Provenance: each value below was estimated by a machine-learned model emulating the named method, and none was calculated or measured. Some random noise has been added.

Using estimated r2SCAN, we find that the best-site segregation energy (interface minus semiconductor interior) for an interstitial H atom where Nb3Ge (A15) meets Si(001) (remark: an idealized interface) is -1.6 eV.
The short answer is that the estimated HSE06 pairwise binding energy for an interstitial Au atom in the first coordination shell of Re substituting for Si in Si (Fd-3m) (remark: all defects neutral) is about 1.36 eV.
This section concerns Cd(0001) in contact with MnP-type NiGe(111) across an interface containing Mn at 0.45 monolayer coverage (remark: not checked against measurements), whose work of adhesion (energy per area to part the interface into relaxed surfaces, leaving the impurity where the energy is lower) in estimated r2SCAN is 1.5 J/m².
For substitutional Se on the O site directly beside the Fe interstitial in HfSiO4, we find the estimated HSE06 neutral-pair binding energy to be -0.01 eV.
The table lists the estimated HSE06 binding energy (drop in energy from two distant neutral defects to one neutral pair) for Ga occupying one Ge site as a nearest neighbour of the Pt interstitial in SiGe, ordered as zinc blende (the real alloy is random) as 1.3 eV.
